Surrogate-model predictions

ML-estimated HSE06 hybrid DFT gives a defect pair of chlorine replacing silicon and a carbon-site vacancy (ClSi–VC) in 3C-carborundum (F-43m) (remark: shallow levels aren't counted) a (+1/0) CTL above the VBM of 1.71 eV. surrogate HSE06 hybrid DFT predicts that a vacancy of As next to interstitial Ni in zinc-blende AlAs (F-43m) (remark: shallow levels aren't counted) has a (+2/+1) CTL above the VBM of 0.2 eV. ML-predicted HSE06 hybrid DFT predicts that a defect pair of carbon replacing tin and germanium replacing tin (CSn–GeSn) in rutile tin(IV) oxide (P42/mnm) (remark: shallow levels aren't counted) has a (+1/0) CTL above the VBM of 0.87 eV. ML-predicted HSE06 hybrid DFT predicts that a defect pair of a nitrogen-site vacancy and a nitrogen-site vacancy (VN–VN) in wurtzite aluminium nitride (P63mc) (remark: shallow levels aren't counted) has a (−1/−2) CTL above the VBM of 5.06 eV. ML-estimated HSE06 hybrid DFT gives O on C's site next to interstitial Ni in C (Fd-3m) (remark: shallow levels aren't counted) a (−1/−2) CTL above the VBM of 4.9 eV. ML-predicted HSE06 hybrid DFT predicts that I on P's site next to interstitial Ni in zinc-blende InP (F-43m) (remark: shallow levels aren't counted) has a (+2/0) CTL above the VBM of 1.18 eV. ML-predicted HSE06 hybrid DFT gives N on O's site next to interstitial Cr in bixbyite In2O3 (Ia-3) (remark: shallow levels aren't counted) a (+2/+1) CTL above the VBM of 1.78 eV. ML-estimated HSE06 hybrid DFT gives a defect pair of magnesium replacing gallium and rhenium replacing gallium (MgGa–ReGa) in zincblende gallium monoarsenide (F-43m) (remark: shallow levels aren't counted) a (+1/0) CTL above the VBM of 0.49 eV.